Machine-learning estimates, not calculations

compound & symmetry & case & functional & remark & charge transition level (-3/-4) below the conduction band minimum [eV] \\
\hline
monoclinic HfO2 & P21/c & Ni at an interstitial site next to a vacant Hf site & ML-estimated HSE06 & shallow levels aren't counted & 1.06 \\